Estimated by a model fitted to DFT

- cubic CuI (110)/CsO (011) interface: surrogate r2SCAN+rVV10 work of separation 0.26 J/m²
- Ni (111)/B-type pentoxide-structured Nb2O5 (110) interface: surrogate r2SCAN+rVV10 (remark: this method failed a lab check: a work of adhesion's change between two substrates) work of separation 1.3 J/m²
- Ti3Al (10-10)/BaGeO3 (001) interface: surrogate r2SCAN+rVV10 (remark: this method failed a lab check: work of separation) work of separation 2.1 J/m²
- LaZn5 (10-10)/CaZrO3 (100) interface: surrogate r2SCAN+rVV10 (remark: this method failed a lab check: work of separation) work of separation 1.78 J/m²
- Fd-3m LaRh2(110) on P21/c Ba2TiO4(10-1): surrogate r2SCAN+rVV10 (remark: this method failed a lab check: work of separation) work of separation 1.37 J/m²
- Be (0001)/WN (0001) interface: surrogate r2SCAN+rVV10 work of separation 5.23 J/m²
- NbIr (101)/Ho2O2Se (01-11) interface: surrogate r2SCAN+rVV10 (remark: this method failed a lab check: work of separation) work of separation 1.8 J/m²
- ErMg (110)/Ta2GaC (0001) interface: surrogate r2SCAN+rVV10 work of separation 3.4 J/m²